Surrogate-model predictions

We ran ML-HSE06 on the Si_C-Li_i complex in diamond (C) and found that its pair binding energy (Si_C(0) + Li_i(+1) → Si_C–Li_i(+1)) is 0.22 eV.
When the Cu-on-W substitution as a nearest neighbour of the Ta_W substitutional defect in 2H-WS2 [P63/mmc] is calculated with ML-estimated HSE06, the reaction energy gain for Cu_W(-2) + Ta_W(-1) → Cu_W–Ta_W(-3) is -0.82 eV.
When the La_Hf-Cu_i pair in ferroelectric orthorhombic HfO2 is calculated with estimated HSE06, the binding energy (Fermi level at the conduction band's bottom) is 0.23 eV.
We ran surrogate HSE06 on B on Mo's site next to a vacancy of S in molybdenite (MoS2) [P63/mmc] and found that its complex binding energy for total charge -2 is 0.97 eV.